# Surrogate-model predictions for possibly hypothetical materials (not first-principles results)

ML-r2SCAN run on monoclinic intermetallic Ca₄Pt₂Ag₅ [P2₁/m] finished: plasma frequency = 3.85 eV
ML-r2SCAN run on La3Ni7Zn2 [Pmmn], Ni and Zn on each other's sites, charge: 0 finished: energy to exchange two nearby atoms = 0.35 eV
ML-r2SCAN+rVV10 run on glassy Si₀.₄₃Zr₀.₂Ti₀.₁₉Hf₀.₁₈O₂ (remark: a learned potential made the glass) finished: formation energy = -3.28 eV/atom
ML-HSE06 run on monoclinic (H₃O)K(HSO₄)₂ [P2₁/c] finished: predicted band gap = 7.75 eV
ML-r2SCAN+rVV10 with HSE06 band edges run on Rh(001) coating on LaInO₃(001) finished: electron barrier = 1.77 eV
ML-r2SCAN+U run on monoclinic Ag₄SeF₂ [P2₁/c] finished: bulk modulus = 60 GPa
ML-r2SCAN run on glassy Ag₀.₂₃Si₀.₁₉Te₀.₅₈ (remark: a learned potential made the glass) finished: static dielectric constant = 22.9
ML-r2SCAN+rVV10 with HSE06 band edges run on Pa3̄ PdAs₂(100)/R3̄ BaSnF₆(112̄0) contact (remark: this method failed a lab check) finished: electron barrier = 1.70 eV
ML-r2SCAN run on monoclinic intermetallic AlMg₂Ac₈ [C2/m] finished: predicted band gap = 0.00 eV
ML-r2SCAN run on orthorhombic intermetallic ZnHf₃(011) surface [Cmcm] finished: surface energy = 1.96 J/m2
ML-r2SCAN with HSE06 band edges run on ZrNi2Ga on InGaP2(001) (remark: this method failed a lab check) finished: electron barrier = 0.66 eV
ML-r2SCAN run on Zn4Te3S [R3m], (02-21) surface finished: surface energy = 0.35 J/m2